# Predictions of a model fitted to DFT for known or invented materials (not calculations)

Calculations on MnSn2O6 (Pbcn) with ML-HSE06 hybrid DFT yield a predicted energy band gap of 3.11 eV.

Calculations on the GaGe<sub>11</sub>F<sub>24</sub>(120) surface (P1) with ML-r2SCAN meta-GGA yield an E<sub>surf</sub> of 0.14 J m⁻².

Calculations on TiTaSe<sub>5</sub> (P-1) with ML-r2SCAN+rVV10 yield a predicted energy band gap of 0.00 eV.

With ML-DFT (PBEsol), we obtain for the (102) surface of Ir3As (P4/nmm) an electron work function of 5.05 eV.

With ML-r2SCAN meta-GGA, we obtain for the Na<sub>2</sub>(SH)Br(100) surface (P2<sub>1</sub>/m) a VBM depth below vacuum of 5.77 eV.

Calculations on NbZn<sub>15</sub>CrCu<sub>6</sub>Ni<sub>7</sub> (Cmmm) with ML-r2SCAN meta-GGA yield a B<sub>0</sub> of 145 GPa.

Calculations on Ba35ZnO36 (Cm) (at 300 K) with ML-r2SCAN meta-GGA yield a lattice contribution to thermal conductivity in the isotopically pure limit of 1.27 W/m-K.

With ML-r2SCAN+rVV10, we obtain for amorphous C44Hf43H13 at 2.408 g/cm³ (remark: a learned potential made the glass) an elastic modulus (E) of 206 GPa.

Calculations on the interface between TiPdGe and BP(001) with ML-r2SCAN with HSE06 band edges (remark: this method failed a lab check) yield a barrier height Φ<sub>Bn</sub> of 1.00 eV.

With ML-r2SCAN meta-GGA, we obtain for the (110) surface of Ta9Ir8TiGa2Ge7 (Imm2) an E<sub>surf</sub> of 2.38 J m⁻².

Calculations on TiGaPt6 (P4/mmm) with ML-r2SCAN meta-GGA yield a formation energy of -0.73 eV/atom.

Calculations on the interface between ScAu and ZnO(000-1) with ML-r2SCAN meta-GGA yield a specific interfacial energy of -4.10 J m⁻².